Approximate values: calculated results with some random noise added.

When the (Zn_Ga–C_N) defect complex in wurtzite GaN is treated with approximate r2SCAN, the E(d = 3.73 Å) − E(nearest pair) for q = -2 (lowest found) is -0.60 eV.
System: crystalline Rh on amorphous Al2O3 (remark: a learned potential made the glass); functional: approximate r2SCAN; unrelaxed Wad: 1.22 J m⁻².
Our approximate HSE06 estimate of the energy to move the impurity from the Si0.75Ge0.25 interior to the silicon interior for the Si/Si0.75Ge0.25(001) heterojunction with Br incorporated interstitially at the interface (1.66×10¹⁴ cm⁻²) (remark: the alloy is an ordered stand-in) is about 0.02 eV.
Q: What is the approximate HSE06 energy of segregation from the silicon interior to the interface for indium substituted for germanium or silicon at the interface of Si0.5Ge0.5 grown on Si(110) (1.19×10¹⁴ cm⁻²) (remark: the alloy is an ordered stand-in)? A: -0.3 eV.
For the metastable E_CBM - E(4-/3-) for the (V_O–Mg_Hf) defect complex in polar orthorhombic HfO2 (Pca2_1), the approximate HSE06 value is 1.25 eV.
With approximate HSE06, the partitioning energy (bulk Si0.5Ge0.5 minus bulk Ge) for substitutional B on Ge or Si sites at the Si0.5Ge0.5/Ge(001) interface (1.55×10¹⁴ cm⁻²) (remark: the alloy is an ordered stand-in) is about 0.15 eV.
The approximate HSE06 prediction for the metastable E_CBM - E(2-/-) of the (Si_Zr–Si_Zr) defect complex in m-ZrO2 (remark: some electrons of Si_Zr–Si_Zr(-2) may be the host's own) is 2.0 eV.
The approximate r2SCAN value of the E(d = 4.57 Å) − E(nearest pair) for q = +1 (lowest found) for the (Mg_Zn–F_O) defect complex in wurtzite ZnO is 0.09 eV.
For the 3D migration barrier for sulfur diffusing interstitially in rhombohedral LiTaO3 (charge state +2), the approximate r2SCAN value is 0.9 eV.
We report the approximate HSE06 + SOC ΦBn shift for the Ge-site In impurity in the amorphous overlayer of the Ti0.50(Si,Ge)0.50/Si0.5Ge0.5 contact (wide sample #4, site #15, neighbors Ti ×5, Ge ×2, Si ×2) as 0.00 eV.
For As-doped Au at 500 K, the ΔG_seg at grain boundaries at the approximate r2SCAN level of theory is about -0.49 eV.
If approximate HSE06 + SOC is used for In0.25Al0.375Ga0.375P/Al0.0625Ga0.9375P on GaP(001), the resulting conduction band step from the first layer to the second layer is 0.0 eV.
For the segregation energy E_seg from the bulk of As_Si at the a-Co0.50Si0.50/Si contact (plane 4, site 1, 4 Si neighbours, sample 1), approximate HSE06 (VASP, unrelaxed, k points: 2) yields about -0.5 eV.
